Surrogate-model predictions

| Formula | Symmetry | System | Theory | Migration barrier [eV] |
|---|---|---|---|---|
| hexagonal La2O3 | P-3m1 | interstitial cobalt diffusion, q = -1 | ML-predicted r2SCAN meta-GGA | 0.76 |
| TiO2 | P42/mnm | W migration by the interstitial mechanism, rutile, charge +2 | estimated HSE06 hybrid DFT | 1.82 |